compound  space group  case  functional  result
Ca2MnPd4In3  P-4m2, No. 115  -  ML-DFT-r2SCAN  modulus of rigidity 16 GPa
monolayer ZrNCl on CuZn(110)  -  -  ML-r²SCAN+rVV10  unrelaxed work of adhesion 0.3 J/m²
Zr6PdIn2  Fm-3m  (210) surface  ML-DFT-r2SCAN  surface formation energy 1.7 J/m²
CrMnZn2  P21/m  -  ML-DFT-r2SCAN  ω_p 3.5 eV
Ge3TeS2  Pccm  (120) surface  ML-DFT-r2SCAN  oxygen adsorption energy calculated with the r²SCAN functional 0.9 eV
LiMg3Rh2  Cmcm, No. 63  -  ML-DFT-r2SCAN  modulus of rigidity 39 GPa
Pd2Ge/ZnS(001) contact  -  -  ML-DFT-r2SCAN  interface energy per unit area 1.3 J/m²
ZnSn5(PO4)6  R3, No. 146  temperature: 300 K  ML-DFT-r2SCAN  lattice thermal conductivity without isotope scattering 1.2 W/(m K)